# Approximate values from a learned model for possibly hypothetical materials (not first-principles results)

Cs2NbBr6 [Fm-3m, cubic] | ML-r2SCAN+rVV10 | electron effective mass: 2.7 m_e
Mg2SeO(112) [P-4m2, tetragonal] | ML-RPBE | adsorption energy of H by RPBE: 1.2 eV